1. Sr8In13Ni3Ag7Rh3 in Pmm2: ML-DFT-r2SCAN ωp,max 4.26 eV
2. CaMgCr8Cu2Ni2Au2 in R-3m: ML-DFT-r2SCAN ωp,max 2.57 eV
3. Cu3AgIn8 in R3m: ML-DFT-r2SCAN ωp,max 7.28 eV
4. ScMg2BTe in P4/mmm: ML-r2SCAN+rVV10 ωp,max 2.51 eV
5. Rh6BSb2 in C2/m: ML-DFT-r2SCAN ωp,max 2.95 eV
6. Sn2CrN3 in Cmc21: ML-DFT-r2SCAN ωp,max 2.11 eV
7. YAu2Ru4Si4 in P1: ML-DFT-r2SCAN ωp,max 2.65 eV
8. ordered Rb0.5Na0.5Hg2 in P6/mmm: ML-DFT-r2SCAN ωp,max 4.74 eV
9. Co5Ga in Cmmm: ML-DFT-r2SCAN ωp,max 6.07 eV
10. Y4CTe5 in C2/m: ML-DFT-r2SCAN ωp,max 2.10 eV
11. Ba8Li3Sn3Se11 in C2/m: ML-r2SCAN+rVV10 ωp,max 1.68 eV
12. Ta3Fe5 in Immm: ML-DFT-r2SCAN ωp,max 3.73 eV
13. Hf4AgIn5 in P4/mmm: ML-DFT-r2SCAN ωp,max 5.08 eV
14. LaCuZn2 in Cmcm: ML-DFT-r2SCAN ωp,max 4.15 eV
15. Y4HfTaC4 in P-1: ML-DFT-r2SCAN ωp,max 2.58 eV
16. Ni6GePd3Pt2 in Cmcm: ML-DFT-r2SCAN ωp,max 4.47 eV
17. Ba7PtAu4 in Cm: ML-DFT-r2SCAN ωp,max 2.18 eV
18. La4LiTe3 in P2/c: ML-r2SCAN+rVV10 ωp,max 2.25 eV
19. La6As3TeS2 in C2/m: ML-r2SCAN+rVV10 ωp,max 3.89 eV
20. TaOVMo in Imm2: ML-DFT-r2SCAN ωp,max 5.10 eV
21. Ti4CuInN2 in P-6m2: ML-DFT-r2SCAN ωp,max 3.21 eV
22. La2RuAgGe in P21/m: ML-DFT-r2SCAN ωp,max 3.00 eV
23. Th4Re2Pt5C2N in R3: ML-DFT-r2SCAN ωp,max 2.36 eV
24. NiAuPt2 in P-3m1: ML-DFT-r2SCAN ωp,max 7.58 eV
25. ScW2Sn in I4/mmm: ML-DFT-r2SCAN ωp,max 4.00 eV
26. Mn2PtAl in Pm: ML-DFT-r2SCAN ωp,max 3.97 eV
27. Na3Al10Ni9O3 in Cmcm: ML-DFT-r2SCAN ωp,max 3.53 eV
28. Al2Pd4AgSb3 in P-4m2: ML-DFT-r2SCAN ωp,max 5.34 eV
29. MgMoGa2 in P4/mmm: ML-DFT-r2SCAN ωp,max 4.70 eV
30. Y2NiAuF in P4/mmm: ML-DFT-r2SCAN ωp,max 4.69 eV
31. CaPt2Au3 in P6/mmm: ML-DFT-r2SCAN ωp,max 5.79 eV
32. NiGa4Sc3 in I4/mmm: ML-DFT-r2SCAN ωp,max 3.39 eV